Estimates from a network trained on simulations for possibly hypothetical materials (not first-principles results)

When La4Mg4Zn2Ni3Sn4 [#12] is calculated with ML-DFT-r2SCAN, the bulk modulus is 66 GPa.